# ML estimates for known or invented materials (not simulated directly)

compound	symmetry	functional	static dielectric constant
BaFeF4	Cmc21, No. 36	ML-PBEsol+U	12.1
Ba2CaMg2Ag8F26	P-1, No. 2	ML-r²SCAN and HSE06	8.6
Rb3Lu2ScCd3Te9	P1, No. 1	ML-r²SCAN and r²SCAN+rVV10	11.9
C32H32N6O2	P-1, No. 2	ML-PBE0	3.85
LiAl4O5(OH)3	R3m, No. 160	ML-r2SCAN meta-GGA	10.0
K9Rb3Ag4F16	P1	ML-r2SCAN meta-GGA	7.4
MgSb2F12	P-1	ML-r²SCAN and r²SCAN+rVV10	4.46
Ba2ZrO4	I4/mmm	ML-r2SCAN meta-GGA	36.3
La3Ta3SiS2N8	I4/mmm, No. 139	ML-r2SCAN meta-GGA	75
CaGa2Te4	I422, No. 97	ML-r²SCAN and r²SCAN+rVV10	16.3
C9H14N2O6	P21, No. 4	ML-HSE06 hybrid DFT	4.11
BaLaScTiO6	C2/m	ML-r2SCAN meta-GGA	61.1